Output of a DFT surrogate for possibly hypothetical materials

ML-r²SCAN+rVV10 run on cation-ordered rock-salt Li3NbO4(100)/cubic InP(110) junction (remark: this method failed a lab check) finished: separation work = 0.37 J/m²
ML-r²SCAN+rVV10 run on cubic CdTe(100)/trigonal ZrTe2(0001) junction (remark: this method failed a lab check) finished: separation work = 0.27 J/m²
ML-r²SCAN+rVV10 run on R-3m RbLaS2(10-14) on I4/mcm Mo5Si3(100) (remark: this method failed a lab check) finished: separation work = 1.52 J/m²
ML-r²SCAN+rVV10 run on Fm-3m Au(100) on P4/mmm K2PtCl4(100) (remark: this method failed a lab check) finished: separation work = 0.31 J/m²
ML-r²SCAN+rVV10 run on hexagonal Ti(10-10)/orthorhombic Ca2Sn(100) junction (remark: this method failed a lab check) finished: separation work = 1.86 J/m²
ML-r²SCAN+rVV10 run on tetragonal Sr3Ti2O7(001)/orthorhombic Ta3N5(001) junction (remark: this method failed a lab check) finished: separation work = 1.87 J/m²
ML-r²SCAN+rVV10 run on Pnma Pt3Ge2(001) on P63/mmc MoTe2(0001) (remark: this method failed a lab check) finished: separation work = 0.62 J/m²
ML-r²SCAN+rVV10 run on orthorhombic Mo2C(010)/cubic AcH2(110) junction (remark: this method failed a lab check) finished: separation work = 2.45 J/m²
ML-r²SCAN+rVV10 run on tetragonal ZnF2(101)/tetragonal AlGaAs2(100) [zincblende (110)] junction (remark: this method failed a lab check) finished: separation work = 1.23 J/m²
ML-r²SCAN+rVV10 run on orthorhombic TiSi(001)/hexagonal perovskite Ba5Nb4O15(0001) junction (remark: this method failed a lab check) finished: separation work = 1.14 J/m²
ML-r²SCAN+rVV10 run on Pnma YAlO3(001) on Pnma CaSc2O4(100) (remark: this method failed a lab check) finished: separation work = 1.49 J/m²
ML-r²SCAN+rVV10 run on R-3c NaNO3(10-11) on F-43m BP(110) (remark: this method failed a lab check) finished: separation work = 0.64 J/m²
ML-r²SCAN+rVV10 run on Fm-3m Ag(110) on R-3 CaSnO3(10-14) (remark: this method failed a lab check) finished: separation work = 1.02 J/m²
ML-r²SCAN+rVV10 run on monoclinic ZrTe3(001)/hexagonal Nd(0001) junction (remark: this method failed a lab check) finished: separation work = 2.18 J/m²
ML-r²SCAN+rVV10 run on rhombohedral Al2O3(11-23)/hexagonal TlInS2(10-10) junction (remark: this method failed a lab check) finished: separation work = 0.76 J/m²
ML-r²SCAN+rVV10 run on Pm-3m ZrIr3(100) on P63/mmc MoTe2(0001) (remark: this method failed a lab check) finished: separation work = 1.78 J/m²
ML-r²SCAN+rVV10 run on hexagonal Ti2AlC(0001)/monoclinic NbAs2(20-1) junction (remark: this method failed a lab check) finished: separation work = 4.05 J/m²
ML-r²SCAN+rVV10 run on tetragonal Cu2HgSiTe4(001)/cubic SrTiO3(110) junction (remark: this method failed a lab check) finished: separation work = 0.50 J/m²
ML-r²SCAN+rVV10 run on ferroelectric orthorhombic ZrO2(110)/hexagonal BN(0001) junction (remark: this method failed a lab check) finished: separation work = 0.48 J/m²
ML-r²SCAN+rVV10 run on hexagonal Ti(0001)/cubic BP(111)A junction, lattice match 3 (remark: this method failed a lab check) finished: separation work = 4.66 J/m²
ML-r²SCAN+rVV10 run on I41/amd SrCu2O2(100) on P42/mnm SnO2(100) (remark: this method failed a lab check) finished: separation work = 1.06 J/m²
ML-r²SCAN+rVV10 run on tetragonal TiSb2(112)/antifluorite Na2O(110) junction, lattice match 3 (remark: this method failed a lab check) finished: separation work = 1.33 J/m²
ML-r²SCAN+rVV10 run on α-Mg3Sb2(0001)/L12 NbIr3(111) junction (remark: this method failed a lab check) finished: separation work = 2.40 J/m²
ML-r²SCAN+rVV10 run on orthorhombic NiGe(101)/scheelite-type SrZnF4(112) junction (remark: this method failed a lab check) finished: separation work = 0.71 J/m²